ML estimates for known or invented materials:

Task: estimate the ML-DFT (r2SCAN) result for a dilute P dopant in face-centered cubic Zr.
Answer: ΔH_sol (elemental solute reference) -1.54 eV

Task: estimate the ML-DFT (r2SCAN) result for CuNi(100) (I41/amd, No. 141).
Answer: work function Φ 4.72 eV

Task: estimate the ML-DFT (r2SCAN) result for a neutral S vacancy in Ag2WS4 (Pnnm) (S-rich).
Answer: energy of formation 1.90 eV

Task: estimate the ML-r²SCAN+rVV10 result for 2L-MnBi2Se4 (remark: this method failed a lab check).
Answer: ideal work of separation 0.296 J m⁻²

Task: estimate the ML-r²SCAN on a learned potential's paths result for diffusion of interstitial In in Y6Mg5In (Cmmm, No. 65) (path: the easiest).
Answer: activation energy for migration 0.62 eV

Q: What does ML-r²SCAN+rVV10 with HSE06 band edges give for InSb(110) covered by NiTiO3(10-11)?
A: The valence band offset (NiTiO3 relative to InSb) is -2.66 eV.

Q: What does ML-r²SCAN with HSE06 band edges give for the interface between Y2In and Si(100) (remark: this method failed a lab check)?
A: The electron injection barrier is 0.10 eV.

Task: estimate the ML-DFT (r2SCAN) result for La3Y2Ti4Pd6 (I4mm, No. 107).
Answer: unscreened plasma frequency 2.85 eV

Q: What does ML-r²SCAN+rVV10 give for Cu3Au(111) on Ni2Si(210) (Co2Si structure) (remark: this method failed a lab check)?
A: The work of separation W_sep is 3.16 J m⁻².

Q: What does ML-DFT (r2SCAN) give for Cs2Nd2(SeO3)(CrO3)I4 (Pm) (temperature: 300)?
A: The r2SCAN-BTE orientationally averaged lattice thermal conductivity at 300 K in the isotopically pure limit is 0.46 W/m-K.

Q: What does ML-r²SCAN+rVV10 give for a-SiLiPMgOx (Si:Li:P:Mg = 48:34:13:5) (remark: a learned potential made the glass)?
A: The Young's modulus is 64 GPa.

Task: estimate the ML-DFT (r2SCAN) result for BeNb3O6 (Cmc21).
Answer: intrinsic resistivity at 300 K 100 μΩ cm